Machine-learning estimates, not calculations

When a pair made of a nitrogen substitutional on oxygen and a potassium substitutional on hafnium in monoclinic hafnium(IV) oxide is calculated with ML-DFT-HSE06 (remark: shallow levels aren't counted), the (2+/+) defect level above the top of the valence band is 1.52 eV.